Estimates from a network trained on simulations for materials that may not exist:

Compound; Space group; Functional; Electron effective mass [mₑ]
AgGa₅O₈; C2, monoclinic; ML-r2SCAN; 0.29